Surrogate-model predictions

R32 Ni3Se2(01-12) on P4/mbm V3B2(110) | estimated r²SCAN+rVV10 | work per unit area to separate the interface into two free surfaces: 3.94 J/m²
Pd<sub>7</sub>Se<sub>2</sub>(001) [P2<sub>1</sub>/c]/HfRu(110) [Pm-3m] stack | estimated r²SCAN+rVV10 | work per unit area to separate the interface into two free surfaces: 3.72 J/m²
VTc(100) [Pm-3m]/Hf<sub>2</sub>Si(101) [I4/mcm] stack | estimated r²SCAN+rVV10 | work per unit area to separate the interface into two free surfaces: 4.47 J/m²
ScSi(010) [Cmcm]/AgScSe<sub>2</sub>(10-14) [P-3m1] stack | estimated r²SCAN+rVV10 (remark: this method failed a lab check: work of separation) | work per unit area to separate the interface into two free surfaces: 1.45 J/m²
Pnma NiGe(001) on Pm-3m CoGa(111) | estimated r²SCAN+rVV10 | work per unit area to separate the interface into two free surfaces: 3.38 J/m²
Pbam Ru5Si3(010) on Pm-3m SrMg(100) | estimated r²SCAN+rVV10 | work per unit area to separate the interface into two free surfaces: 3.04 J/m²
I4/mmm Hf3Te2(001) on Pnnm RuAs2(010) | estimated r²SCAN+rVV10 (remark: this method failed a lab check: work of separation) | work per unit area to separate the interface into two free surfaces: 0.41 J/m²
Si(110) [Fd-3m]/SrTiO<sub>3</sub>(110) [Pm-3m] stack | estimated r²SCAN+rVV10 | work per unit area to separate the interface into two free surfaces: 1.74 J/m²
HoRh(110) [Pm-3m]/Rh<sub>2</sub>P(111) [Fm-3m] stack | estimated r²SCAN+rVV10 | work per unit area to separate the interface into two free surfaces: 3.05 J/m²
Ca<sub>3</sub>WO<sub>6</sub>(010) [P2<sub>1</sub>/c]/BaSrTi<sub>2</sub>O<sub>6</sub>(100) [I4mm] [perovskite (110)] stack | estimated r²SCAN+rVV10 | work per unit area to separate the interface into two free surfaces: 1.69 J/m²
MgAg(111) [Pm-3m]/Ba<sub>3</sub>SnO(100) [Pm-3m] stack | estimated r²SCAN+rVV10 | work per unit area to separate the interface into two free surfaces: 1.52 J/m²
ZnGa<sub>2</sub>Te<sub>4</sub>(001) [I-4]/FeAs<sub>2</sub>(101) [Pnnm] stack | estimated r²SCAN+rVV10 | work per unit area to separate the interface into two free surfaces: 1.21 J/m²
CoPt(100) [P4/mmm]/In(001) [I4/mmm] stack | estimated r²SCAN+rVV10 | work per unit area to separate the interface into two free surfaces: 2.84 J/m²
P63/mcm Y5Si3(0001) on Pm-3m VTc(111) | estimated r²SCAN+rVV10 | work per unit area to separate the interface into two free surfaces: 3.65 J/m²
B<sub>2</sub>O<sub>3</sub>(01−11) (trigonal boria structure)/Ni(111) interface | estimated r²SCAN+rVV10 (remark: this method failed a lab check: a work of adhesion's change between two substrates) | reversible work per unit area to separate the interface into two free surfaces: 0.64 J/m²
SrPd<sub>2</sub>(111) [Fd-3m]/Nb<sub>2</sub>AlC(0001) [P6<sub>3</sub>/mmc] stack | estimated r²SCAN+rVV10 | work per unit area to separate the interface into two free surfaces: 2.78 J/m²
W(100) [Im-3m]/NaHoS<sub>2</sub>(10-14) [R-3m] stack | estimated r²SCAN+rVV10 (remark: this method failed a lab check: work of separation) | work per unit area to separate the interface into two free surfaces: 1.76 J/m²
Fm-3m Na2S(111) on I4/mcm TlSe(100) | estimated r²SCAN+rVV10 | work per unit area to separate the interface into two free surfaces: 0.26 J/m²
Sb(0001) [R-3m]/Ru<sub>2</sub>B<sub>3</sub>(10-10) [P6<sub>3</sub>/mmc] stack | estimated r²SCAN+rVV10 | work per unit area to separate the interface into two free surfaces: 1.36 J/m²
P63/mcm Hf5Ge3(10-10) on P63/mmc Be(10-10) | estimated r²SCAN+rVV10 | work per unit area to separate the interface into two free surfaces: 3.62 J/m²
ZnO<sub>2</sub>H<sub>2</sub>(001) [P2<sub>1</sub>2<sub>1</sub>2<sub>1</sub>]/Ga<sub>7</sub>Te<sub>10</sub>(01-12) [R32] stack | estimated r²SCAN+rVV10 | work per unit area to separate the interface into two free surfaces: 0.68 J/m²
Fe<sub>2</sub>B(001) [I4/mcm]/Pd<sub>3</sub>P<sub>2</sub>S<sub>8</sub>(0001) [P-3m1] stack | estimated r²SCAN+rVV10 (remark: this method failed a lab check: work of separation) | work per unit area to separate the interface into two free surfaces: 1.05 J/m²
C2/c Cu6Sn5(001) on Cmcm NbB(111) | estimated r²SCAN+rVV10 | work per unit area to separate the interface into two free surfaces: 3.06 J/m²
VIr<sub>3</sub>(100) [Pm-3m]/ZrO<sub>2</sub>(100) [P4<sub>2</sub>/nmc] stack | estimated r²SCAN+rVV10 (remark: this method failed a lab check: work of separation) | work per unit area to separate the interface into two free surfaces: 2.4 J/m²